Estimated by a model fitted to DFT

Formula & Theory & Remark & Result \\
\hline
hexagonal Nb2GaC(0001)/rock-salt PaAs(100) & estimated r2SCAN+rVV10 & - & work of separation per unit area 3.35 J m-2 \\
cubic MgPd(111)/cubic PbSe(111) & estimated r2SCAN+rVV10 & this method failed a lab check: work of separation & work of separation per unit area 1.42 J m-2 \\
Im-3m Ta(110) on I4mm Pb2ZrTiO6(100) [perovskite (110)] & estimated r2SCAN+rVV10 & this method failed a lab check: work of separation & work of separation per unit area 2.91 J m-2 \\
Au(001)–MnP-type PdSi(011) interface & estimated r2SCAN+rVV10 & this method has passed no lab check, and failed one on pairs that react & interface separation energy 2.53 J m-2 \\
Ga(010)–Ga-terminated 211 MAX-type Ti2GaC(0001) interface & estimated r2SCAN+rVV10 & this method has passed no lab check, and failed one on pairs that react & interface separation energy 2.13 J m-2 \\
Fm-3m Co(100) on P63mc CdBr2(0001) [4H polytype] & estimated r2SCAN+rVV10 & this method failed a lab check: work of separation & work of separation per unit area 0.42 J m-2 \\
WC-type ZrTe(11-20)/CsCl-type YbIn(100) & estimated r2SCAN+rVV10 & - & work of separation per unit area 1.73 J m-2 \\
Fm-3m LiCl(100) on P42/nmc ZrO2(001) & estimated r2SCAN+rVV10 & - & work of separation per unit area 1.08 J m-2 \\
Pna21 CdP2(100) on Pnnm CaCl2(110) & estimated r2SCAN+rVV10 & - & work of separation per unit area 0.28 J m-2 \\
antifluorite Ir2P(100)/cubic Si(111) & estimated r2SCAN+rVV10 & this method failed a lab check: work of separation & work of separation per unit area 4.63 J m-2 \\
D022 NbGa3(101)/cubic ZrC(100) & estimated r2SCAN+rVV10 & - & work of separation per unit area 2.23 J m-2 \\
trigonal SrSb2O6(10-11)/cubic SnTe(110) & estimated r2SCAN+rVV10 & - & work of separation per unit area 0.5 J m-2 \\
orthorhombic FeAl3Si2(110)/rhombohedral KLaTe2(0001) & estimated r2SCAN+rVV10 & this method failed a lab check: work of separation & work of separation per unit area 0.34 J m-2 \\
hexagonal Ti2GaC(0001)/C40 TaGe2(10-10) & estimated r2SCAN+rVV10 & - & work of separation per unit area 3.93 J m-2 \\
bcc Mo(110)/orthorhombic YGe3(001) & estimated r2SCAN+rVV10 & - & work of separation per unit area 3.44 J m-2 \\
cubic YSe(100)/orthorhombic Ta3N5(001) & estimated r2SCAN+rVV10 & this method failed a lab check: work of separation & work of separation per unit area 1.55 J m-2 \\
β′-TaRu(110)/hexagonal SrPd5(0001) & estimated r2SCAN+rVV10 & - & work of separation per unit area 4.94 J m-2 \\
tetragonal WB(001)/cubic RuAl(110) & estimated r2SCAN+rVV10 & - & work of separation per unit area 5 J m-2 \\
hexagonal YCu5(11-21)/rhombohedral PdCoO2(0001) & estimated r2SCAN+rVV10 & - & work of separation per unit area 4.45 J m-2 \\
hexagonal AuSn(10-10)/tetragonal WB(112) & estimated r2SCAN+rVV10 & - & work of separation per unit area 1.81 J m-2 \\
P-AuBr(001)/trigonal BaMg2Sb2(0001) & estimated r2SCAN+rVV10 & - & work of separation per unit area 0.34 J m-2 \\
I4/mmm Pa(110) on Fm-3m TbN(100) & estimated r2SCAN+rVV10 & this method failed a lab check: work of separation & work of separation per unit area 3.02 J m-2 \\
tetragonal VNi3(101)/tetragonal Ni3P(101) & estimated r2SCAN+rVV10 & - & work of separation per unit area 4.73 J m-2 \\
C2/m TaSb2(001) on P21/c MoO2(10-1) & estimated r2SCAN+rVV10 & - & work of separation per unit area 2.31 J m-2 \\
tetragonal HfO2(101)/hexagonal Li3P(0001) & estimated r2SCAN+rVV10 & - & work of separation per unit area 0.86 J m-2 \\
hexagonal Tc(10-11)/hexagonal Ru(10-10) & estimated r2SCAN+rVV10 & - & work of separation per unit area 5.84 J m-2 \\
Hf(0001)–CuAl2-type Mo2B(101) interface & estimated r2SCAN+rVV10 & this method has passed no lab check, and failed one on pairs that react & interface separation energy 4.85 J m-2 \\
tetragonal Nb4N5(001)/tetragonal InBi(001) & estimated r2SCAN+rVV10 & - & work of separation per unit area 0.83 J m-2 \\
Pm-3m LuMg(110) on Fm-3m RaF2(111) & estimated r2SCAN+rVV10 & this method failed a lab check: work of separation & work of separation per unit area 0.94 J m-2 \\
Sc(0001)–ruthenium diboride-type OsB2(110) interface & estimated r2SCAN+rVV10 & this method has passed no lab check, and failed one on pairs that react & interface separation energy 4.73 J m-2 \\
trigonal ZrSe2(0001)/hexagonal perovskite Ba5Ta4O15(0001) & estimated r2SCAN+rVV10 & - & work of separation per unit area 0.36 J m-2 \\
L12 ScRh3(100)/defect chalcopyrite ZnAl2Te4(100) & estimated r2SCAN+rVV10 & this method failed a lab check: work of separation & work of separation per unit area 2.46 J m-2 \\